Estimates, from a fitted model

# ML-estimated shear modulus [GPa]; ML-estimated tensile modulus [GPa]; ML-estimated fusion temperature [K]; ML-estimated highest zone-centre phonon frequency [cm⁻¹]
LiCr2C = 90, 213, 1573, 735
Ta$_{5}$Sn$_{3}$C = 73, 193, 1950, 566